ML-DFT (r2SCAN) gives orthorhombic terbium(III) telluride (Tb2Te3) (space group Fddd, #70) an average lattice thermal conductivity κL at 300 K without isotope scattering (Boltzmann transport equation, r2SCAN) of 2.34 W/m·K.

ML-DFT (r2SCAN) gives Ag2CdSiSe4 (space group I-4) (at 300 K) a monoisotopic lattice thermal conductivity of 0.40 W/m·K.

ML-DFT (r2SCAN) gives monoclinic InCdCuS3 (space group Cm, #8) an average lattice thermal conductivity κL at 300 K without isotope scattering (Boltzmann transport equation, r2SCAN) of 6.4 W/m·K.

ML-r2SCAN+U+rVV10 gives orthorhombic MnLi2P4O12 (space group Pnma, #62) (for T = 300 K) a monoisotopic lattice thermal conductivity of 1.84 W/m·K.

ML-DFT (r2SCAN) predicts that orthorhombic ferric selenide (Fe2Se3) (space group Imm2, #44) has an average lattice thermal conductivity κL at 300 K without isotope scattering (Boltzmann transport equation, r2SCAN) of 3.8 W/m·K.

ML-r2SCAN+rVV10 predicts that monoclinic Au3RbSe2 (space group C2, #5) has an average lattice thermal conductivity κL at 300 K without isotope scattering (Boltzmann transport equation, r2SCAN) of 0.49 W/m·K.

ML-DFT (r2SCAN) gives orthorhombic Sr3Ba2Ge8C2 (space group Pnma, #62) (for T = 300 K) a monoisotopic lattice thermal conductivity of 0.87 W/m·K.

ML-DFT (r2SCAN) predicts that KMgH3 (space group Pnma) has an average lattice thermal conductivity κL at 300 K without isotope scattering (Boltzmann transport equation, r2SCAN) of 5.9 W/m·K.